compound, functional, remark, barrier height Φ_Bn [eV]
face-centered cubic platinum(100) on trigonal praseodymium oxyselenide (0001), ML-r2SCAN+rVV10 with HSE06 band edges, this method failed a lab check; 4f levels left out, 2.0
Pm-3m ScRh3(111) on Fm-3m KF(100), ML-r2SCAN+rVV10 with HSE06 band edges, this method failed a lab check, 1.8
orthorhombic dimolybdenum carbide (101) on orthorhombic indium monosulfide (100), ML-r2SCAN+rVV10 with HSE06 band edges, this method failed a lab check, 0.2
Pm-3m BaNbO3(100) on Cm B4C(010), ML-r2SCAN+rVV10 with HSE06 band edges, this method failed a lab check, 2.2
hexagonal molybdenum phosphide (10-10) on tetragonal iron(II) fluoride (001), ML-r2SCAN+rVV10 with HSE06 band edges, this method failed a lab check, 2.1
rutile-type iridium oxide (100) on orthorhombic silver(III) oxide (010), ML-r2SCAN+rVV10 with HSE06 band edges, this method failed a lab check, 0.3
cubic Ir3Ge7(110) on tetragonal digallium pentatelluride (101), ML-r2SCAN+rVV10 with HSE06 band edges, this method failed a lab check, 0.7
face-centered cubic aluminum(111) on tetragonal boron arsenate (100), ML-r2SCAN+rVV10 with HSE06 band edges, this method failed a lab check, 1.0
cubic trimolybdenum silicide (100) on hexagonal indium nitride (10-10), ML-r2SCAN+rVV10 with HSE06 band edges, this method failed a lab check, -0.8
α-Co2Si(101) on monoclinic HZO(102) [ferroelectric hafnia (210)], ML-r2SCAN+rVV10 with HSE06 band edges, this method failed a lab check, 2.0
tetragonal dititanium nitride (110) on orthorhombic Ba2PdF6(100), ML-r2SCAN+rVV10 with HSE06 band edges, this method failed a lab check, 1.0
P63/mmc Cr2AlC(0001) on I-43d Bi4Ge3O12(100), ML-r2SCAN+rVV10 with HSE06 band edges, this method failed a lab check, 2.0